Crystal, Symmetry, Functional, Bulk modulus [GPa]
V3AsPd3O15, P6_3/mmc, ML-r²SCAN, 79
ZrPt2PbBr16, P3, ML-r²SCAN+rVV10, 13.3
Y3Al4Si6, Pmmm, ML-r²SCAN, 88
Ti3Rh4Ga2, C2/m, ML-r²SCAN, 191